Machine-learning estimates, not calculations

LuRh2(110) (Fd-3m)/ZrS3(001) (P21/m) stack
functional: ML-predicted r2SCAN+rVV10
remark: this method failed a lab check: work of separation
work of separation (WoS): 2.1 J/m2